Values estimated by a neural network (not calculations):

ML-DD-RSH-CAM run on rhombohedral InAlP₂ [#160], vacancy on the P sublattice (remark: further charges may be stable) finished: charge-state transition level (0/1-) referenced to the VBM = 1.44 eV
ML-r²SCAN+rVV10 run on trigonal Sc₃O₄Ge₄ [#156] finished: ΔHf = -2.19 eV atom⁻¹
ML-r²SCAN+rVV10 run on Fd-3m ZnGa2O4(110) on P63/mmc AuSn(0001) (remark: this method failed a lab check) finished: work per unit area to separate the interface into two free surfaces = 1.25 J m-2
an ML model of a dielectric-dependent hybrid+SOC run on PbHf0.25Sn0.75O3/SrZrO3 on Ba0.5Pb0.5Hf0.75Ge0.25O3(001) (remark: this method failed a lab check) finished: barrier height for electrons going from the first layer to the second layer = 1.44 eV
ML-r2SCAN run on La2Au4Zn3Al [P-4m2] finished: bare plasma frequency ωpl = 4.35 eV
ML-r2SCAN run on tetragonal TaPd₅Zn₄ [#123] finished: bare plasma frequency ωpl = 5.53 eV
ML-r2SCAN run on tetragonal Nb₃Co₄B₄C₃ [#139], neutral vacancy on the C sublattice, C-rich finished: defect formation energy = 0.46 eV
an ML model of a dielectric-dependent hybrid+SOC run on β-LaGaO₃/β-(Al₀.₂₅Ga₀.₇₅)₂O₃ on a (010) β-Ga₂O₃ substrate (remark: this method failed a lab check) finished: barrier height for holes going from the first layer to the second layer = 0.03 eV
ML-HSE06 run on orthorhombic Gd₂InSbO₇ [#74] finished: high-frequency dielectric constant = 3.92
an ML model of a dielectric-dependent hybrid+SOC run on β-Al0.5Ga1.5O3/β-Al0.5In0.5GaO3 on β-Al0.25Ga1.75O3(010) (remark: this method failed a lab check) finished: barrier height for electrons going from the first layer to the second layer = -0.63 eV
ML-r²SCAN with HSE06 band edges run on SrAl4Se7 [Pmn21], Al on Se's site (remark: further charges may be stable) finished: charge-state transition level (0/1-) referenced to the VBM = 2.25 eV
ML-r2SCAN run on hexagonal MgCr₃B₂ [#181], magnesium–chromium anti-site defect pair, charge: 0 finished: antisite pair formation energy (nearby sites) = 1.58 eV
ML-r2SCAN run on Hf12Fe25Ge11 [P3] finished: predicted E_gap = 0.00 eV
ML-r²SCAN+rVV10 run on monoclinic CsKGeS₂ [#12], neutral vacancy on the S sublattice, S-rich finished: defect formation energy = 2.72 eV
ML-r²SCAN+rVV10 run on rhombohedral Sr₂SbBr [#160] finished: predicted E_gap = 1.31 eV
ML-r²SCAN+rVV10 run on Ni (111)/Ta₂C (011̄1) (anti-CdI2 type) interface (remark: this method failed a lab check) finished: reversible work per unit area to separate the interface into two free surfaces = 4.34 J m-2
ML-r²SCAN+rVV10 with HSE06 band edges run on W (100) [Im3̄m] contact on cubic AlSb (110) (remark: this method failed a lab check) finished: Ec − EF at the interface = 0.96 eV
ML-r2SCAN run on a-Al₂O₃ covered by ZrSi₃ (remark: a learned potential made the glass) finished: rigid work of separation = 1.29 J m-2
ML-r²SCAN+rVV10 run on orthorhombic CuScGeSe₃ [#63] (remark: without LO-TO splitting) finished: maximum zone-center phonon frequency (no LO-TO splitting) = 253 cm^-1
ML-r2SCAN run on cubic Mg₂Hf₃O₈ [#212] finished: predicted E_gap = 5.23 eV
ML-r2SCAN run on monoclinic FeSbO₄ [#13], (010) face finished: valence band maximum below the vacuum level = 7.15 eV
ML-r2SCAN run on rhombohedral Co₂Ti₆Si₂O(PO₄)₁₂ [#148] finished: predicted E_gap = 1.32 eV
ML-r²SCAN+rVV10 run on monoclinic KPaAs₂ [#8] finished: CBM effective mass = 8.0 mₑ
ML-r²SCAN+rVV10 run on single-layer GaSe/W (110) finished: unrelaxed W_sep = 1.78 J m-2